ML-r2SCAN+U gives trigonal Ba3 Mo1 O9 Ta2 (P-3m1, No. 164) a formation energy per atom of -3.12 eV atom⁻¹. ML-r²SCAN gives orthorhombic Au6 Ni6 Y1 (Immm, No. 71) a formation energy per atom of -0.15 eV atom⁻¹. ML-r²SCAN predicts that Sc3AlCo2Ga2 (Pn-3m) has a formation energy per atom of -0.49 eV atom⁻¹. ML-r2SCAN+rVV10 gives tetragonal Bi1 Hf1 In1 (I4/mmm, No. 139) a formation energy per atom of -0.14 eV atom⁻¹.